Y3GeAu (P21/c) | ML-r2SCAN meta-GGA | estimated band gap: 0.00 eV
monoclinic MoTmEr₃S₇F₄ (P2₁/c) | ML-r2SCAN meta-GGA (remark: 4f levels left out) | estimated band gap: 0.94 eV